formula; symmetry; system; method; remark; defect formation energy E^f for a mid-gap Fermi level [eV]
Tl4PaSe4; C2/m; As on Se's site, in the growth that favours it most; ML-r²SCAN with HSE06 band edges; further charges may be stable; 0.38
tetragonal Ba2MgWO6 (barium magnesium tungstate); I4/m; point defect Mg_Ba, in the growth regime where the defect forms most readily; ML-r²SCAN with HSE06 band edges; further charges may be stable; 2.08
tetragonal HgBeTe2; I-42d; point defect As_Te, in the growth regime where the defect forms most readily; ML-r²SCAN+rVV10 with HSE06 band edges; further charges may be stable; 0.12
orthorhombic MgBeSe2; Pmn21; point defect V_Se, in the growth regime where the defect forms most readily; ML-r²SCAN+rVV10 with HSE06 band edges; further charges may be stable; 2.21